Predictions of a model fitted to DFT for real and hypothetical materials (not simulated directly):

When Sn5O2(PO4)2 (P-1, no. 2) is calculated with ML-r2SCAN with spin–orbit coupling, the valence spin splitting coefficient α is 0.000 eV Å.
We ran ML-r2SCAN+rVV10 on P63/mcm Ti5Si3(10-10) on Cc Cu2GeSe3(010) and found that its shortest distance across is 2.4 Å.